Learned estimates of DFT results for possibly hypothetical materials (not calculations)

ML-HSE06+D3 predicts that As1 Ba2 Cl1 (Pnma) has a formation energy per atom of -2.0 eV per atom. ML-r2SCAN+rVV10 with HSE06 band edges gives a SrHCl(001) (P4/nmm)/K2SO4(001) (Pnma) heterostructure a valence band lineup (film measured from the substrate) of 0.4 eV. ML-r2SCAN predicts that Os2Fe (Cmcm) has a bulk modulus B of 295 GPa. ML-r2SCAN+rVV10 with HSE06 band edges predicts that P21/m HfTe3(10-1) on Pnma Ca3SiO(110) (remark: this method failed a lab check) has an n-type barrier height of 0.7 eV. ML-r2SCAN+rVV10 with HSE06 band edges predicts that Pb(111) on Si3N4(0001) (α-silicon nitride structure) has an n-type barrier height of 4.0 eV. ML-HSE06 + spin-orbit coupling gives the junction between Si0.59375Ge0.28125Sn0.125 and Si0.71875Ge0.1875Sn0.09375, (001) orientation, at the in-plane lattice constant of Ge (remark: this method failed a lab check) a conduction band lineup (second layer measured from the first layer) of -0.1 eV. ML-r2SCAN+rVV10 with HSE06 band edges gives a Na2S(111) (Fm-3m)/MgAl2O4(110) (Fd-3m) heterostructure a valence band lineup (film measured from the substrate) of 2.1 eV. ML-r2SCAN gives Cl1 H2 La2 P1 (P-3m1) an effective mass (holes) of 0.7 mₑ. ML-r2SCAN+U predicts that Mg3 Ni1 O16 W4 (P2/c) has a bulk modulus B of 143 GPa. ML-r2SCAN predicts that Ca2 Fr1 I5 (C2/m) has an optical dielectric constant of 3.3. ML-r2SCAN+D3 gives amorphous GaGeAsSb (atomic ratio Ga:Ge:As:Sb = 15:5:61:19) (remark: a learned potential made the glass) a per-atom formation energy of -0.2 eV per atom. ML-r2SCAN predicts that Ba3 O6 W1 (P2_1/c) has an optical dielectric constant of 4.2.